Estimates from a network trained on simulations

## TlMn2Cl5 (P42/m)
ML-hybrid DFT (HSE06) results
estimated smallest direct gap: 4.80 eV

## C6H6ONBr (No. 4)
ML-r2SCAN+rVV10 shifted to the HSE06 gap results
threshold energy for direct absorption of 10 per micrometer: 4.79 eV

## ordered Zn0.5Cd0.5Te (No. 31), Te(Zn) defect, in the growth limit that most favours this defect
ML-r2SCAN+rVV10 with HSE06 band edges results
remark: further charges may be stable
energy of formation for net charge +1 with the electron chemical potential at the VBM: 1.17 eV

## KZn2Po2 (P21/c), at 300 K
ML-DFT (r2SCAN) results
κ_lat: 0.54 W m-1 K-1

## non-crystalline Al31C65N4 (density 2.720 g/cm³)
ML-r2SCAN+rVV10 results
remark: a learned potential made the glass; the potential biases the coordination
mean coordination number (MCN): 3.7

## Na6Zr14N21 (P-3)
ML-DFT (r2SCAN) results
average volume per atom: 13.3 Å3/atom

## SrW3O8 (Amm2)
ML-DFT (r2SCAN) results
N(E_F): 0.162 per eV per atom

## BaLuCuSeS2 (Cmcm)
ML-r2SCAN shifted to the HSE06 gap results
RI at 589 nm (along c): 2.62

## CuCdV2O7 (No. 5)
ML-r2SCAN and HSE06 results
energy-harvesting figure of merit FOM_max: 1.90 GPa

## Ag2InBSe4 (No. 82)
ML-DFT (r2SCAN) results
estimated logarithmic volume derivative of the minimum direct bandgap: -2.95 eV

## Ag2CdSb2S6 (No. 15), for T = 300 K
ML-r2SCAN+rVV10 results
κ_lat: 0.65 W m-1 K-1

## SrGdH2Ta8 (C2/m)
ML-r2SCAN+rVV10 results
average volume per atom: 18.5 Å3/atom

## CaMg3SiP4 (No. 88)
ML-DFT (r2SCAN) results
κ_min: 1.08 W m-1 K-1

## Y7PtS5 (No. 63)
ML-DFT (r2SCAN) results
fraction of daylight transmitted by a 10-nm-thick film: 52.6 %

## Ra4Ca2CrPS9 (No. 176)
ML-r2SCAN+rVV10 results
universal elastic anisotropy index: 0.171

## cubic silver chloride (110) on tin selenide (100) [Pnma]
ML-r2SCAN+rVV10 results
interface dipole: 1.11 eV

## CuAlS2 (I-42d), neutral S vacancy, S-rich
ML-DFT (r2SCAN) results
change in total magnetization: 0.00 μ_B

## LiAlZnCdSe2S2 (No. 121)
ML-DD-r2SCANH with spin-orbit coupling results
E_g^dir − E_g (DD-r2SCANH): 0.001 eV

## Sc8OMo4S3 (No. 166)
ML-DFT (r2SCAN) results
R(550 nm): 50.1 %

## Fe(110) on Ti-ended Ti5Si3(0001) (Mn5Si3 structure)
ML-r2SCAN+rVV10 results
equilibrium interface separation d_eq: 1.51 angstrom

## ScY7O12(11-2) (No. 15)
ML-DFT (r2SCAN) results
occupied surface-state energy referenced to the valence band top: 0.521 eV

## YScSe3 (C2/m), N on Se's site
ML-hybrid DFT (HSE06) results
remark: further charges may be stable
E_CBM - E(0/-): 1.36 eV

## CsCd4P3 (No. 123)
ML-r2SCAN shifted to the HSE06 gap results
birefringence Δn at 589 nm: 0.216

## Zr2Os3Zn (No. 194)
ML-DFT (r2SCAN) results
N(E_F): 0.83 per eV per atom